None of the values below was calculated or measured; each is a machine-learned estimate of what the named method would yield. Some random noise has been added.

The ML-estimated HSE06 hybrid DFT value of the E_b (energy cost of separating the pair) for neutral pair from neutral constituents for a defect pair of a substitutional Mg atom and a substitutional Y atom in diamond-cubic Ge is 2.3 eV.
ML-estimated r2SCAN+rVV10 | the Ta(110)/AlF3(01-12) interface after the addition of 7.3 boron atoms per square nanometre (remark: this method failed a lab check: a work of adhesion's change between two substrates) | work of separation after relaxation | 0.92 J/m²
For a hafnium–zinc defect pair (Hfᵢ–Znᵢ) in cubic ZnTe, ML-estimated HSE06 hybrid DFT gives the binding energy of the complex (positive = bound) for neutral defects as 0.7 eV.
Modelling the Ni(111)/Pt-terminated PtCoO2(0001) interface after the addition of nitrogen at 2.1 atoms per nm² (remark: not checked against measurements) with ML-estimated r2SCAN meta-GGA, one finds that the interfacial work of separation is 4.4 J/m².
